crystal	symmetry	case	theory	remark	result
Co(0001) on Mo2N(100) (anti-anatase structure)	-	-	ML-r2SCAN+rVV10	this method failed a lab check	work of separation W_sep 3.73 J/m2
barium scandium telluride Ba₂Sc₂Te₅	No. 71	one barium and one scandium atom with their lattice sites swapped, charge: 0	ML-r2SCAN	-	energy required to interchange two atoms on nearby lattice sites 2.19 eV